# Predictions of a model fitted to DFT for materials that may not exist (not first-principles results)

## NdZnAsO (space group P4/nmm), (102) surface, from the bulk band edges
ML-HSE results
remark: 4f levels left out
ionization potential: 4.21 eV

## MgRuSbO6 (space group P4_2nm, tetragonal)
ML-HSE results
optical dielectric constant: 5.64